Values estimated by a neural network.

Formula  Space group  Method  Density [g/cm³]
Sr2CaV6S12  No. 4  ML-hybrid DFT (HSE06)  3.42
Mn3CuSn2  P-4m2  ML-DFT (r2SCAN)  7.14